Provenance: each value below was estimated by a machine-learned model emulating the named method, and none was calculated or measured. Some random noise has been added.

Estimated film-substrate work of separation (including relaxation, with the impurity remaining on the surface where it is more stable) for Ir(111) on Nb2O5(110) with H at a coverage of 1/2 ML between them (remark: not checked against measurements) (ML-estimated r2SCAN): 0.6 J/m^2.
For a system consisting of a layer of CoAl(110) on a substrate of Mo-terminated Mo3Si(001) with 8.4e14 atoms/cm² of N sandwiched between them (remark: not checked against measurements), the ML-estimated r2SCAN interfacial work of separation (both surfaces relaxed, impurity retained by the one that binds it more strongly) is 2.5 J/m^2.
Within the ML-estimated r2SCAN+rVV10 approximation, the film-substrate work of separation (including relaxation, with the impurity remaining on the surface where it is more stable) for B-terminated HfB2(0001) coated with Sn(100), with N at 0.70 monolayer coverage at the boundary (remark: this method has passed no lab check, and failed one on pairs that react) takes the value 2.0 J/m^2.
For a system consisting of the Sn(100)/Al-terminated V2AlC(0001) interface after the addition of 10.4 atoms/nm² of Cl (remark: not checked against measurements), the ML-estimated r2SCAN interfacial work of separation (both surfaces relaxed, impurity retained by the one that binds it more strongly) is 0.2 J/m^2.
Evaluating the film-substrate work of separation (including relaxation, with the impurity remaining on the surface where it is more stable) for Cr(110) on VC(110) with F at an areal density of 11.0 nm^-2 trapped beneath the film (remark: this method has passed no lab check, and failed one on pairs that react) with ML-estimated r2SCAN+rVV10 gives 1.6 J/m^2.
